Estimates, from a fitted model

For each compound: ML-estimated band gap [electron volts]; ML-estimated thermal conductivity [W m⁻¹ K⁻¹]
O2TaI [R-3m], 1.98, 3.2
Co3Na2P4O14 [P-1], 4.02, 2.7
CuAl0.05Bi0.95Se2, 0.75, 0.68
Ce0.3Sm0.7Cd3P3, 0.80, 2.1
Na2CaSi2O6, 6.41, 2.2
La4GeTe4, 0.36, 0.9
RbMg0.25Ca0.75H3, 4.54, 2.4
Nd2TeSe2, 1.75, 1.7